Sr<sub>8</sub>Mo<sub>4</sub>AuO<sub>16</sub> (P-62m) by ML-r2SCAN -> imaginary part of the dielectric function at 633 nm 0.9
LaNb<sub>3</sub>Rh<sub>2</sub> (Cmc2<sub>1</sub>) by ML-r2SCAN -> imaginary part of the dielectric function at 633 nm 28.9
SrPtMn<sub>9</sub> (P6<sub>3</sub>/mmc) by ML-r2SCAN -> imaginary part of the dielectric function at 633 nm 18.1
PdB<sub>2</sub>F<sub>11</sub> (Ibam) by ML-r2SCAN -> imaginary part of the dielectric function at 633 nm 0.3
ScIr<sub>5</sub> (P4/nmm) by ML-r2SCAN -> imaginary part of the dielectric function at 633 nm 33.9
TcNiZn<sub>2</sub> (P4/mmm) by ML-r2SCAN -> imaginary part of the dielectric function at 633 nm 24.0
Sc2Nb5 (R-3m) by ML-r2SCAN -> imaginary part of the dielectric function at 633 nm 19.9
La6Sc12Bi2PS24 (Amm2) by ML-r2SCAN -> imaginary part of the dielectric function at 633 nm 2.3